Within ML-BEEF-vdW, on RPBE's structures, the (111) facet of Sc<sub>2</sub>Pd<sub>5</sub>Ge in Pbam, #55 is found to have an adsorption energy of CO by BEEF-vdW of -1.13 eV. Within an ML model of the study of adsorption in HSE06 (starting from r2SCAN's structures), the (011) facet of AcIr<sub>2</sub>Ga<sub>4</sub> in Pnma, #62 is found to have an adsorption energy of H by HSE06 of -0.58 eV.